Neural-network predictions for materials that may not exist (not calculations)

HfZr2Fe4P4 in Pm was studied in ML-r2SCAN meta-GGA, where its product of resistivity and electron mean free path along the most favourable axis equals 40.5 ×10⁻¹⁶ Ω m². Within ML-r2SCAN meta-GGA, Ir4GaAlMn4Y in I4/mmm, tetragonal is found to have a product of resistivity and electron mean free path along the most favourable axis of 22.6 ×10⁻¹⁶ Ω m². Cu2Rh4Sr3 in C2/m, monoclinic was studied in ML-r2SCAN meta-GGA, where its product of resistivity and electron mean free path along the most favourable axis equals 15.6 ×10⁻¹⁶ Ω m². Within ML-r2SCAN meta-GGA, AgRu3Sc4 in P4/mmm, tetragonal is found to have a product of resistivity and electron mean free path along the most favourable axis of 12.5 ×10⁻¹⁶ Ω m². Within ML-r2SCAN meta-GGA, SnAlNi in I4/mmm, tetragonal is found to have a product of resistivity and electron mean free path along the most favourable axis of 10.6 ×10⁻¹⁶ Ω m². Within ML-r2SCAN meta-GGA, Au5Ag2Pt4 in P-1, triclinic is found to have a product of resistivity and electron mean free path along the most favourable axis of 11.2 ×10⁻¹⁶ Ω m². Within ML-r2SCAN meta-GGA, Ti9GeS13 in Pc, monoclinic is found to have a product of resistivity and electron mean free path along the most favourable axis of 26.1 ×10⁻¹⁶ Ω m². Within ML-r2SCAN meta-GGA, La3Si5Ni4PdPt in R3m, rhombohedral is found to have a product of resistivity and electron mean free path along the most favourable axis of 10.7 ×10⁻¹⁶ Ω m². Within ML-r2SCAN+rVV10, Cs4BaP5 in Pmm2, orthorhombic is found to have a product of resistivity and electron mean free path along the most favourable axis of 54.2 ×10⁻¹⁶ Ω m². Ag6FeHg5 in Immm was studied in ML-r2SCAN meta-GGA, where its product of resistivity and electron mean free path along the most favourable axis equals 12.6 ×10⁻¹⁶ Ω m². Within ML-r2SCAN meta-GGA, YbTi8Fe2Ir in P63/mmc is found to have a product of resistivity and electron mean free path along the most favourable axis of 16.6 ×10⁻¹⁶ Ω m². InPtRh2Sc4 in R-3m, rhombohedral was studied in ML-r2SCAN meta-GGA, where its product of resistivity and electron mean free path along the most favourable axis equals 13.1 ×10⁻¹⁶ Ω m². Within ML-r2SCAN meta-GGA, Fe3GaCa2 in Pmm2, orthorhombic is found to have a product of resistivity and electron mean free path along the most favourable axis of 15.1 ×10⁻¹⁶ Ω m². Within ML-r2SCAN meta-GGA, SrBaGe4 in Immm is found to have a product of resistivity and electron mean free path along the most favourable axis of 13.8 ×10⁻¹⁶ Ω m². Within ML-r2SCAN meta-GGA, BiRu2Cr2 in P4/mbm, tetragonal is found to have a product of resistivity and electron mean free path along the most favourable axis of 16.4 ×10⁻¹⁶ Ω m². Al9Cu3Sm2 in C2/c, monoclinic was studied in ML-r2SCAN meta-GGA, where its product of resistivity and electron mean free path along the most favourable axis equals 24.4 ×10⁻¹⁶ Ω m². Within ML-r2SCAN meta-GGA, Ni14FeAs in Amm2, orthorhombic is found to have a product of resistivity and electron mean free path along the most favourable axis of 9.4 ×10⁻¹⁶ Ω m². Ir2Au3 in R-3m was studied in ML-r2SCAN meta-GGA, where its product of resistivity and electron mean free path along the most favourable axis equals 7.5 ×10⁻¹⁶ Ω m². La4AlGeTe2 in P2/m was studied in ML-r2SCAN+rVV10, where its product of resistivity and electron mean free path along the most favourable axis equals 31.3 ×10⁻¹⁶ Ω m². Ba3MgSiBi4Rh2 in P1, triclinic was studied in ML-r2SCAN meta-GGA, where its product of resistivity and electron mean free path along the most favourable axis equals 28.3 ×10⁻¹⁶ Ω m². Within ML-r2SCAN meta-GGA, Nb2ZrC2 in R3m, rhombohedral is found to have a product of resistivity and electron mean free path along the most favourable axis of 21.5 ×10⁻¹⁶ Ω m². Within ML-r2SCAN meta-GGA, Mg2Rh4Si2Mn in I4/mmm is found to have a product of resistivity and electron mean free path along the most favourable axis of 17.7 ×10⁻¹⁶ Ω m². Ti2As in Pnma, orthorhombic was studied in ML-r2SCAN meta-GGA, where its product of resistivity and electron mean free path along the most favourable axis equals 12.4 ×10⁻¹⁶ Ω m². Within ML-r2SCAN meta-GGA, RhGa3Mg12O5 in Fmmm, orthorhombic is found to have a product of resistivity and electron mean free path along the most favourable axis of 23.7 ×10⁻¹⁶ Ω m². La4GeTe3 in Cmmm, orthorhombic was studied in ML-r2SCAN+rVV10, where its product of resistivity and electron mean free path along the most favourable axis equals 24.9 ×10⁻¹⁶ Ω m². La2FeCo3 in Cmcm was studied in ML-r2SCAN meta-GGA, where its product of resistivity and electron mean free path along the most favourable axis equals 21.9 ×10⁻¹⁶ Ω m². Within ML-r2SCAN meta-GGA, Zr4Rh2PtW in R-3m is found to have a product of resistivity and electron mean free path along the most favourable axis of 11.0 ×10⁻¹⁶ Ω m². Within ML-r2SCAN+rVV10, Au2RhSb8 in C2/m, monoclinic is found to have a product of resistivity and electron mean free path along the most favourable axis of 20.5 ×10⁻¹⁶ Ω m². Fe2SnGePt10 in P4/mmm was studied in ML-r2SCAN meta-GGA, where its product of resistivity and electron mean free path along the most favourable axis equals 27.1 ×10⁻¹⁶ Ω m². PtGa2Zn6 in C2/m, monoclinic was studied in ML-r2SCAN meta-GGA, where its product of resistivity and electron mean free path along the most favourable axis equals 10.0 ×10⁻¹⁶ Ω m². Within ML-r2SCAN meta-GGA, AuTiSn2 in P4/mmm, tetragonal is found to have a product of resistivity and electron mean free path along the most favourable axis of 13.5 ×10⁻¹⁶ Ω m². Mo2Ga2VTi4Ca6 in I4/mmm, tetragonal was studied in ML-r2SCAN meta-GGA, where its product of resistivity and electron mean free path along the most favourable axis equals 20.6 ×10⁻¹⁶ Ω m².